monolayer SnSe2 on Ag(100) by ML-r2SCAN+rVV10 with HSE06 band edges (remark: this method failed a lab check) -> barrier height ΦBn 0.0 eV
RhTe2–monolayer ZrNCl interface by ML-r2SCAN+rVV10 with HSE06 band edges (remark: this method failed a lab check) -> barrier height ΦBn 0.5 eV
MoSi2(110)–monolayer BiOCl interface by ML-r2SCAN+rVV10 with HSE06 band edges (remark: this method failed a lab check) -> barrier height ΦBn -0.5 eV
Ir(100)–monolayer WSSe (Se side down) interface by ML-r2SCAN+rVV10 with HSE06 band edges (remark: this method failed a lab check) -> barrier height ΦBn 1.1 eV
monolayer BiOBr on Pt(110) by ML-r2SCAN+rVV10 with HSE06 band edges (remark: this method failed a lab check) -> barrier height ΦBn -0.2 eV
Au(111)–monolayer PtSe2 interface by ML-r2SCAN+rVV10 with HSE06 band edges (remark: this method failed a lab check) -> barrier height ΦBn 0.8 eV
V(110)–monolayer MoSSe (S side down) interface by ML-r2SCAN+rVV10 with HSE06 band edges (remark: this method failed a lab check) -> barrier height ΦBn 0.8 eV
ZrSiSe–monolayer MoSSe (Se side down) interface by ML-r2SCAN+rVV10 with HSE06 band edges (remark: this method failed a lab check) -> barrier height ΦBn 1.3 eV
Ru(10-11)–monolayer PdSe2 interface by ML-r2SCAN+rVV10 with HSE06 band edges (remark: this method failed a lab check) -> barrier height ΦBn 1.1 eV
Bi(01-12)–monolayer ZrNCl interface by ML-r2SCAN+rVV10 with HSE06 band edges (remark: this method failed a lab check) -> barrier height ΦBn 0.2 eV
Zr(0001)–monolayer Sb2Te3 interface by ML-r2SCAN+rVV10 with HSE06 band edges (remark: this method failed a lab check) -> barrier height ΦBn -0.1 eV
WSi2(110)–monolayer WSi2N4 interface by ML-r2SCAN+rVV10 with HSE06 band edges (remark: this method failed a lab check) -> barrier height ΦBn 1.0 eV
Ru(0001)–monolayer SnSe2 interface by ML-r2SCAN+rVV10 with HSE06 band edges (remark: this method failed a lab check) -> barrier height ΦBn 0.3 eV
W(110)–monolayer PtTe2 interface by ML-r2SCAN+rVV10 with HSE06 band edges (remark: this method failed a lab check) -> barrier height ΦBn 1.1 eV
Sb(01-12)–monolayer HfS2 interface by ML-r2SCAN+rVV10 with HSE06 band edges (remark: this method failed a lab check) -> barrier height ΦBn 0.3 eV
Co(10-10)–monolayer ZrS2 interface by ML-r2SCAN+rVV10 with HSE06 band edges (remark: this method failed a lab check) -> barrier height ΦBn 0.5 eV
TaSe2–monolayer BiOI interface by ML-r2SCAN+rVV10 with HSE06 band edges (remark: this method failed a lab check) -> barrier height ΦBn 0.8 eV
AuIn2(111)–monolayer ZrNCl interface by ML-r2SCAN+rVV10 with HSE06 band edges (remark: this method failed a lab check) -> barrier height ΦBn 0.2 eV
PtTe–monolayer PtSe2 interface by ML-r2SCAN+rVV10 with HSE06 band edges (remark: this method failed a lab check) -> barrier height ΦBn 0.8 eV
TiC(100)–monolayer α-In2Se3 (octahedral In down) interface by ML-r2SCAN+rVV10 with HSE06 band edges (remark: this method failed a lab check) -> barrier height ΦBn -0.4 eV
ZrC(100)–monolayer MoS2 interface by ML-r2SCAN+rVV10 with HSE06 band edges (remark: this method failed a lab check) -> barrier height ΦBn 0.2 eV
Cr(110)–monolayer Bi2Se3 interface by ML-r2SCAN+rVV10 with HSE06 band edges (remark: this method failed a lab check) -> barrier height ΦBn -0.5 eV
Td-MoTe2–monolayer SnO interface by ML-r2SCAN+rVV10 with HSE06 band edges (remark: this method failed a lab check) -> barrier height ΦBn 2.5 eV
monolayer TiS3 on 1T-TaSe2 by ML-r2SCAN+rVV10 with HSE06 band edges (remark: this method failed a lab check) -> barrier height ΦBn 0.5 eV
monolayer InSe on TiC(100) by ML-r2SCAN+rVV10 with HSE06 band edges (remark: this method failed a lab check) -> barrier height ΦBn 0.5 eV
monolayer arsenene on Pb(111) by ML-r2SCAN+rVV10 with HSE06 band edges (remark: this method failed a lab check) -> barrier height ΦBn 0.6 eV
Rh(111)–monolayer GaSe interface by ML-r2SCAN+rVV10 with HSE06 band edges (remark: this method failed a lab check) -> barrier height ΦBn 1.1 eV
monolayer MoSSe (S side down) on NbSe2 by ML-r2SCAN+rVV10 with HSE06 band edges (remark: this method failed a lab check) -> barrier height ΦBn 1.2 eV
Ru(0001)–monolayer InSe interface by ML-r2SCAN+rVV10 with HSE06 band edges (remark: this method failed a lab check) -> barrier height ΦBn 0.5 eV
Ti3C2Cl2–monolayer WSSe (S side down) interface by ML-r2SCAN+rVV10 with HSE06 band edges (remark: this method failed a lab check) -> barrier height ΦBn 0.6 eV
MoSi2(110)–monolayer phosphorene interface by ML-r2SCAN+rVV10 with HSE06 band edges (remark: this method failed a lab check) -> barrier height ΦBn 0.5 eV